Source of all values: a machine-learned model estimating the named method's output, not calculations or measurements. Some random noise has been added.

In the ML-estimated r2SCAN description of the Sb (0001)/Pd₂Si (112̄1) (Fe2P structure) junction incorporating 1.2e15 atoms/cm² of B (remark: not checked against measurements), the interfacial work of separation (both surfaces relaxed, impurity retained by the one that binds it more strongly) is 0.28 J/m².
ML-estimated r2SCAN+rVV10 relaxed work of separation (impurity left on the energetically preferred surface) for the TiAl (101)/TaN-ended Ta₂N (112̄1) (ε-Fe2N structure) boundary decorated with 1.3e15 Cl atoms per square centimetre (remark: this method has passed no lab check, and failed one on pairs that react): about 1.3 J/m².
If ML-estimated r2SCAN is used for a film of Pd (001) on VB (101) (CrB structure) with 10.4 Mg atoms per square nanometre at the interface (remark: not checked against measurements), the resulting relaxed work of separation (cost per unit area of detaching the film, with the impurity on the more favourable face) is about 2.2 J/m².
Within the ML-estimated r2SCAN+rVV10 approximation, the work of separation for Pb (001)/NiSi (011) (MnP structure) with 1.2e15 atoms/cm² of B between film and substrate (remark: this method has passed no lab check, and failed one on pairs that react) takes the value about 0.9 J/m².
ML-estimated HSE06 | H on C's site next to Zr on Si's site in 3C-SiC (F-43m) | binding energy (positive if they attract) (between neutral defects) | 1.85 eV
